# Values estimated by a neural network (not calculations)

At the ML-r2SCAN and r2SCAN+rVV10 level, AgMg2GaTe4 (I-42m) shows a static dielectric constant of 8.9.
According to ML-r2SCAN+rVV10 with HSE06 band edges, the InP(110)/PbI2(0001) interface has a valence-band edge of InP above that of PbI2 of 1.25 eV.
According to an ML model of a dielectric-dependent hybrid with spin–orbit coupling, the junction between LaGa0.25Y0.75O3 and LaSc0.5Y0.5O3, (001) orientation, at the in-plane lattice constant of LaScO3 (remark: this method failed a lab check) has a conduction-band edge of LaSc0.5Y0.5O3 above that of LaGa0.25Y0.75O3 of 0.12 eV.
According to ML-HSE06 with spin–orbit coupling, GaP/GaAs on GaAs(001) (remark: this method failed a lab check) has a valence-band edge of GaP above that of GaAs of -0.28 eV.
According to ML-HSE06 with spin–orbit coupling, the junction between HgCdSe (Hg content 12.5%) and InAsSb (Sb content 50%), (001) orientation, at the in-plane lattice constant of Al0.6875Ga0.3125Sb (remark: this method failed a lab check) has a valence-band edge of Hg0.125Cd0.875Se above that of InAs0.5Sb0.5 of -1.12 eV.
According to ML-r2SCAN+rVV10, the Ni(111)/PtSe2 monolayer junction has a work of adhesion W_adh for rigid separation of 1.63 J/m2.
According to ML-r2SCAN+rVV10, Sn3Sr14P12 (R3, no. 146) has an electron band mass of 2.25 mₑ.
At the ML-r²SCAN level, AlSr2SbO6 (Fm-3m, no. 225) shows a modulus of elasticity in shear of 121 GPa.
At the ML model of the study of adsorption in HSE06+D4 (starting from r2SCAN's structures) level, the ZnSiP2 (110) surface (I-42d, no. 122) shows an O adsorption energy (HSE06+D4) of 0.35 eV.
According to ML-HSE06, RbLaTa2O7 (P3) has an E_f of -3.05 eV per atom.
At the ML-r2SCAN+rVV10 level, amorphous Ga46Ag33In21 oxide (remark: a learned potential made the glass) shows a gravimetric density of 6.33 g/cc.
According to ML-r²SCAN, the Hg4Ag5N8Cl5 (10-1) surface (C2/m, no. 12) (from the bulk band edges) has an ionization potential (IP) of 5.93 eV.